formula	theory	remark	result
bilayer of YTe2Se	ML-r²SCAN+rVV10	this method failed a lab check	work of adhesion (Wad) 0.387 J/m²
film of crystalline Al3Mo on a-Al2O3	ML-DFT-r2SCAN	a learned potential made the glass; this method failed a lab check	effective work function 3.78 eV